Approximate values: calculated results with some random noise added.

According to approximate DFT-HSE06, the binding energy of the complex (neutral defects, positive = bound) for Be on Ga's site next to Ca on Ga's site in beta-Ga2O3 (C2/m) equals about 1.24 eV.
Note that the approximate DFT-HSE06 binding energy of the complex (neutral defects, positive = bound) for a Ta–Sr defect pair (Ta$_\text{Zr}$–Sr$_\text{Zr}$) in monoclinic ZrO$_2$ (remark: the host may rearrange around Sr_Zr(0)) is about 3.58 eV.
With approximate DFT-HSE06, the binding energy of the complex (neutral defects, positive = bound) for a vacancy–P defect pair (V$_\text{Mo}$–P$_\text{S}$) in 2H-MoS$_2$ (remark: P_S–v_Mo(0) can rearrange into a lower defect; P_S–v_Mo can rearrange into a lower defect) is 1.2 eV.
The approximate DFT-HSE06 binding energy of the complex (neutral defects, positive = bound) for a Sn–Ga defect pair (Sn$_\text{Ge}$–Ga$_\text{Si}$) in zinc-blende SiGe (ordered alloy phase) (remark: Sn_Ge(0) can rearrange into a lower defect) is 0.3 eV.
Approximate DFT-HSE06 predicts the binding energy of the complex (neutral defects, positive = bound) for Ta on W's site next to a vacancy of S in 2H-WS2 (P63/mmc) to be about -0.2 eV.
Modelling Li on Mg's site next to N on O's site in MgO (Fm-3m) with approximate DFT-HSE06, one finds that the binding energy of the complex (neutral defects, positive = bound) is 1.7 eV.
Turning to a vacancy–Ge defect pair (V$_\text{N}$–Ge$_\text{Ga}$) in wurtzite GaN (P6$_3$mc), the approximate DFT-HSE06 binding energy of the complex (neutral defects, positive = bound) amounts to 0.99 eV.
For reference, the approximate DFT-HSE06 binding energy of the complex (neutral defects, positive = bound) for As on Ge's site next to F on O's site in rutile GeO2 (P42/mnm) is about 1.23 eV.
Within the approximate DFT-HSE06 approximation, the binding energy of the complex (neutral defects, positive = bound) for a Zn–Mg defect pair (Zn$_\text{In}$–Mg$_\text{In}$) in zinc-blende InP takes the value about -0.62 eV.
With approximate DFT-HSE06, the binding energy of the complex (neutral defects, positive = bound) for a vacancy–F defect pair (V$_\text{Sr}$–F$_\text{O}$) in tetragonal TiSrO$_3$ (remark: sensitive to the host's soft mode; the perfect host can distort, which the reference lacks; the host may rearrange around v_Sr(0)) is about 2.30 eV.
Approximate DFT-HSE06 binding energy of the complex (neutral defects, positive = bound) for a Ga–B defect pair (Ga$_\text{Ge}$–B$_\text{Ge}$) in diamond-cubic Ge: -0.28 eV.
Note on a H–C defect pair (H$_\text{i}$–C$_\text{O}$) in alpha-quartz SiO$_2$ (P3$_2$21): binding energy of the complex (neutral defects, positive = bound) with approximate DFT-HSE06 is about 4.90 eV.
The predicted binding energy of the complex (neutral defects, positive = bound) for Mg on B's site next to Mg on B's site in BN (F-43m), using approximate DFT-HSE06, is 0.3 eV.
Approximate DFT-HSE06 binding energy of the complex (neutral defects, positive = bound) for C on O's site next to interstitial H in monoclinic ZrO2 (P21/c): 3.54 eV.
Evaluating the binding energy of the complex (neutral defects, positive = bound) for Mg on Al's site next to Zn on Al's site in α-Al2O3 (R-3c) with approximate DFT-HSE06 gives 0.5 eV.
Estimated binding energy of the complex (neutral defects, positive = bound) for a Be–Be defect pair (Be$_\text{B}$–Be$_\text{B}$) in BN (F-43m) (remark: a level of Be_B–Be_B(0) may be missing) (approximate DFT-HSE06): about 0.6 eV.
The entry for an O–Mg defect pair (O$_\text{C}$–Mg$_\text{C}$) in C (Fd-3m) records the approximate DFT-HSE06 binding energy of the complex (neutral defects, positive = bound) as 5.75 eV.
